Surrogate-model predictions

Calculations on Re replacing a Zn atom paired with the In vacancy in crystalline InGaZnO4, with Ga and Zn ordered in rows with surrogate HSE06 yield a binding energy of the +2 complex of 2.7 eV.